Al3Ge (Pm-3m) by ML-r2SCAN meta-GGA → formation energy 0.18 eV/atom
BaCu4Au2F14 (Pmmm, #47) by ML-r2SCAN meta-GGA → formation energy -1.89 eV/atom
Rb8Ag12I5F15 (P21/m) by ML-r2SCAN+rVV10 → formation energy -1.73 eV/atom
Th3PaC4 (C2/m, #12) by ML-r2SCAN meta-GGA → formation energy -0.43 eV/atom
Rb2SrTa4O12 (P4/nbm) by ML-r2SCAN meta-GGA → formation energy -3.08 eV/atom
BaRhAl4 (Pmma) by ML-r2SCAN meta-GGA → formation energy -0.57 eV/atom
SrAg2AlGe (Imm2) by ML-r2SCAN meta-GGA → formation energy -0.33 eV/atom
Ti3V9GaC6Se8 (R-3m, #166) by ML-r2SCAN meta-GGA → formation energy -0.85 eV/atom